ML-DFT-r2SCAN predicts that yttrium monosulfide on a zinc oxide (000-1) substrate has an interfacial energy per unit area (γ_int) of -3.2 J m-2.
ML-r2SCAN+rVV10 predicts that Ca2Ge3S8 [R-3m] (at T = 300 K) has a k_L (no isotope scattering) of 4 W/mK.
ML-r2SCAN+rVV10 with HSE06 band edges gives monolayer BiOBr on IrTe2 (remark: this method failed a lab check) an electron Schottky barrier of 0.2 eV.
ML-r2SCAN+rVV10 gives the (10-10) facet of LiBiUS4 [P-6] a γ_surf of 0.5 J m-2.
ML-HSE06 with spin–orbit coupling gives the CdS0.125Te0.875–GaAs0.3125Sb0.6875 heterointerface, coherently strained to (001)-oriented GaSb (remark: this method failed a lab check) a CBO (second layer − the first layer) of -0.2 eV.
ML-DFT-r2SCAN predicts that a pair of Co_Rh and Rh_Co antisite defects in Co2RhGe [Fm-3m] (charge: 0) has a formation energy of a pair of neighbouring anti-site defects of 0.1 eV.
ML-DFT-HSE06 predicts that InAu2AlO6 [Cm] has an estimated band gap E_g of 2.8 eV.
ML-DFT-r2SCAN predicts that Pt3Tl on amorphous ZrO2 (remark: a learned potential made the glass) has a rigid work of separation of 0.8 J m-2.
ML-DFT-r2SCAN gives BaAu2SiS4 [C222_1] (at T = 300 K) a k_L (no isotope scattering) of 1.2 W/mK.
ML-r2SCANh predicts that CuZn2GaSe4 [I-42m] has an ε_s of 10.
ML-r2SCAN+rVV10 with HSE06 band edges predicts that tungsten (110) deposited on diamond-type carbon (111) has an electron Schottky barrier of 4.1 eV.
ML-r2SCAN with HSE06's shift predicts that Zn0.62W0.27Ge0.11Ox glass (remark: a learned potential made the glass; this method failed a lab check) has an estimated optical band gap (Tauc) of 4.0 eV.
ML-DFT-r2SCAN gives Si and Ta on each other's sites in Ta2Si [I4/mcm] (charge: 0) a formation energy of a pair of neighbouring anti-site defects of 4.9 eV.
ML-r2SCAN+U predicts that Sr8MgV3O16 [C2/m] has a formation energy per atom of -3.0 eV/atom.
ML-r2SCAN with HSE06 band edges predicts that N on As's site in Be4ZnSi2Sn2As10 [I-4] (remark: further charges may be stable) has a transition level ε(0/-1) measured from the VBM of 0.8 eV.
ML-r2SCAN+rVV10 predicts that silicon aluminum yttrium oxynitride glass (Si0.52Al0.28Y0.2O0.721N0.693) (remark: a learned potential made the glass) has a Young's modulus (Y) of 154 GPa.